# Approximate values from a learned model for real and hypothetical materials (not first-principles results)

According to ML-r2SCAN meta-GGA, RbSi₆Ge₂Te₂O₂₂ (space group C2/m, #12) has a bulk modulus of 61 GPa.
According to ML-r2SCAN meta-GGA, the (01-15) surface of Ba2SrB6O12 (space group R-3) has an ionization energy of 5.88 eV.
At the ML-r2SCAN+rVV10 with HSE06 band edges level, hexagonal SrPd₅ (101̄0) on a cubic boron phosphide (100) substrate (remark: this method failed a lab check) shows an electron barrier of 1.27 eV.
According to ML-r2SCAN on a learned potential's paths, vacancy-mediated lithium self-diffusion in Li₂TlSb (space group Fm3̄m, #225) (ion charge: 2, path: the easiest) has a migration barrier of 0.51 eV.
According to ML-r2SCAN+rVV10, orthorhombic IrGe (001) with a rhombohedral thallium bismuth sulfide (101̄4) overlayer (remark: this method failed a lab check) has a work of separation of 1.28 J/m².
At the ML-r2SCAN+rVV10 level, La₂Ag₅Sn₃(130) surface (space group Ibam, #72) shows a surface energy of 1.09 J/m2.
At the ML-r2SCAN+rVV10 level, bismuth oxybromide monolayer supported on platinum (110) shows a unrelaxed work of separation of 0.72 J/m².
According to ML-r2SCAN+rVV10, an AgMg (110) coating on TiAl-terminated Ti₃AlC (001) (antiperovskite structure) (remark: this method failed a lab check) has a work of separation of 2.11 J/m².
At the ML-r2SCAN meta-GGA level, HfTa3C2 (space group P-3m1) (remark: without LO-TO splitting) shows a highest zone-center phonon frequency of 691 cm-1.
At the ML-DD-RSH-CAM level, V_F in Cs₃(NH₃)₄F₃ (space group I4̄3d, #220) (remark: further charges may be stable) shows a transition level above valence band (+1/0) of 7.30 eV.
At the ML-HSE06 hybrid DFT level, Cs₂CdI₄ (space group P2₁/m, #11) shows a predicted band gap of 3.80 eV.
At the ML-r2SCAN with HSE06 band edges level, the zirconium tritelluride/diamond (110) contact (remark: this method failed a lab check) shows an electron barrier of 3.77 eV.
At the ML-HSE06 hybrid DFT level, As_Se in Ge₄Se₃S (space group P1̄, #2) (remark: further charges may be stable) shows a transition level above valence band (0/-1) of 0.14 eV.
At the ML-r2SCAN+rVV10 level, GeS₄ (space group P2/m, #10) shows a formation energy of -0.13 eV/atom.
At the ML-r2SCAN+rVV10 level, La₃Ta₃Os₈Sn₂(211) surface (space group Pm3̄m, #221) shows a work function of 3.52 eV.
At the ML-HSE06 hybrid DFT level, the (010) surface of RuAsTe (space group P21/c) (from the bulk band edges) shows an ionization energy of 5.42 eV.
At the ML-r2SCAN+rVV10 level, Bi₁₆.₉Ta₁₀.₄Zn₄.₇Hf₄O₆₄ glass (remark: a learned potential made the glass) shows a formation energy of -2.27 eV/atom.
At the ML-r2SCAN+rVV10 level, Tl₂TiSe₃ (space group P2₁/m, #11) (at T = 300 K) shows an isotopically pure lattice thermal conductivity of 0.65 W/(m K).
According to ML-r2SCAN meta-GGA, Nb₈Os(112) surface (space group I4/mmm, #139) has a work function of 3.83 eV.
At the ML-r2SCAN meta-GGA level, MgNbN₂ (space group P6₃/mmc, #194) shows a phonon-limited resistivity at 300 K of 102 μΩ cm.
At the ML-r2SCAN meta-GGA level, Zr3BN5 (space group P4/ncc) shows a hole mass of 0.92 m_e.
At the ML-HSE06 hybrid DFT level, BaHfF₆(110) surface (space group Cmme, #67) (from the bulk band edges) shows an ionization energy of 10.07 eV.
According to an ML model of the study of a defect (r2SCAN, against HSE06's band edges), Hᵢ in SrCaS₂ (space group Pnnm, #58) (remark: further charges may be stable) has a defect's formation energy in mid-gap, under the growth that favours it of 1.75 eV.
At the ML-r2SCAN+D3 level, germanium-tellurium-selenium glass (25 at.% Ge, 17 at.% Te and 58 at.% Se) (remark: a learned potential made the glass) shows a formation energy of -0.11 eV/atom.